# Output of a DFT surrogate for real and hypothetical materials (not simulated directly)

CaSc4Al6O16 (C2/m), (001) surface / ML-r2SCAN / ionization energy: 6.32 eV
fcc Au, dilute Ag solute / ML-r2SCAN / heat of solution ΔH<sub>sol</sub> from the pure element: -0.20 eV
Nb<sub>6</sub>Ba<sub>4</sub>O<sub>19</sub> (I23) / ML-HSE06 / estimated bandgap: 2.92 eV
amorphous Sc57Fe28B15 / ML-r2SCAN (remark: a learned potential made the glass; the modulus is about 15% above a fully relaxed glass's) / elastic modulus: 68 GPa
Ba<sub>2</sub>SiO<sub>4</sub> (Pnma), (001) slab / ML-r2SCAN / ionization energy: 4.15 eV
Ir<sub>6</sub>RuCo (P4/mmm), (211) slab / ML-RPBE / ΔE_S (RPBE): -2.04 eV
Lu3Si5 on BeTe(001) / ML-r2SCAN / interfacial energy γ: 0.07 J m-2
bilayer LaAgP2Se6 / ML-r2SCAN+rVV10 (remark: this method failed a lab check) / energy per unit area required to separate the layers: 0.261 J m-2
CdK<sub>2</sub>SiTe<sub>4</sub> (I-42m) / ML-r2SCAN / electron band mass: 0.36 m0
Sn<sub>2</sub>Fe<sub>4</sub>BeMgN<sub>8</sub> (P1) / ML-r2SCANh / optical permittivity ε<sub>opt</sub>: 7.55
Pb3Al on amorphous Al2O3 / ML-r2SCAN (remark: a learned potential made the glass; this method failed a lab check) / Φ<sub>m</sub>,eff: 3.97 eV
Sr<sub>0.5</sub>Pb<sub>0.5</sub>Sn<sub>0.5</sub>Ti<sub>0.5</sub>O<sub>3</sub>–YInO<sub>3</sub> heterointerface (substrate: PrScO<sub>3</sub>(001)) / an ML model of a dielectric-dependent hybrid + spin-orbit coupling (remark: this method failed a lab check) / VBO (Sr<sub>0.5</sub>Pb<sub>0.5</sub>Sn<sub>0.5</sub>Ti<sub>0.5</sub>O<sub>3</sub> − YInO<sub>3</sub>): 0.51 eV
LaSbTe<sub>3</sub> (P2<sub>1</sub>/m) / ML-r2SCAN / ε<sub>elec</sub> from r2SCAN: 15.7
CuMg30AlO32 (P4/mmm), (001) surface / ML-r2SCAN / surface energy σ: 1.02 J m-2
monolayer PbI<sub>2</sub> on an Ag(110) electrode / ML-r2SCAN+rVV10 with HSE06 band edges (remark: this method failed a lab check) / electron Schottky barrier: -0.26 eV
CrBa<sub>7</sub>Ge<sub>8</sub>F<sub>48</sub> (I4/mmm) / ML-r2SCAN0 / estimated bandgap: 4.98 eV